compound  symmetry  case  functional  remark  result
cubic KZnF₃(100) grown on SrHfSb₂(001) (P4/nmm), fit 2  -  -  ML-r2SCAN+rVV10  this method failed a lab check  ideal work of separation 1.18 J/m²
MgSe0.25Te0.75/In0.75Al0.25P on AlAs0.625Sb0.375(001)  -  -  ML-HSE06 + SOC  this method failed a lab check  Ev(MgSe₀.₂₅Te₀.₇₅) - Ev(In₀.₇₅Al₀.₂₅P) -0.06 eV
yttrium orthotantalate  P2/c  oxygen diffusion via vacancies, ion charge: -2, path: the easiest  ML-HSE06 on a learned potential's paths  -  migration barrier Em 0.95 eV
Mg₁₀Nb₁₅Pt₆Rh₁₈Ti₃  Fm3̄m  -  ML-r2SCAN  -  estimated band-gap energy 0.00 eV
indium mononitride  Pbam  nitrogen interstitial migration, ion charge: 2, path: the easiest  ML-HSE06 on a learned potential's paths  -  migration barrier Em 1.35 eV
Ba₂FeN₃Sr  P2₁/m  -  ML-HSE06  -  estimated band-gap energy 0.90 eV
I4/mmm Y2BiO2(001) on R-3m SrZrN2(10-14)  -  -  ML-r2SCAN+rVV10 with HSE06 band edges  this method failed a lab check  φBn -0.30 eV
stack with a mixed oxide of beryllium (75%) and tellurium (25%) between amorphous SiO₂ and amorphous HfO₂  -  -  ML-r2SCAN  a learned potential made the glass; this method failed a lab check; the HfO2 is largely crystalline  ΔVth -0.112 V
MgGa₂/In₂AsP(001)  -  -  ML-r2SCAN with HSE06 band edges  this method failed a lab check  φBn -0.20 eV
Ba–Te–Se glass (21 at.% Ba, 64 at.% Te and 15 at.% Se)  -  -  ML-r2SCAN+rVV10  a learned potential made the glass  Young's modulus 22.6 GPa
CaSc2S4  Cmmm  (201) surface  ML-r2SCAN+rVV10  -  ionization potential (IP) 5.61 eV
a-SiO₂ covered by Ti₃La  -  -  ML-r2SCAN  a learned potential made the glass  unrelaxed interfacial separation energy per unit area 2.50 J/m²
Au₄Ba₃Sr₃  Amm2  -  ML-r2SCAN  -  Drude plasma energy ħΩ_p 2.20 eV
Cd₄Ge₃MgS₆Te₅  P3̄  (011̄1) facet  ML-r2SCAN+rVV10  -  surface formation energy 0.43 J/m²
junction between Al₀.₇₅Ga₀.₂₅As and In₀.₃₇₅Al₀.₄₃₇₅Ga₀.₁₈₇₅P, pseudomorphic on AlAs₀.₇₅P₀.₂₅(110)  -  -  ML-HSE06 + SOC  this method failed a lab check  Ev(Al₀.₇₅Ga₀.₂₅As) - Ev(In₀.₃₇₅Al₀.₄₃₇₅Ga₀.₁₈₇₅P) 0.35 eV
KScTe₂  I4/mcm  (210) facet  ML-r2SCAN  -  surface formation energy 0.28 J/m²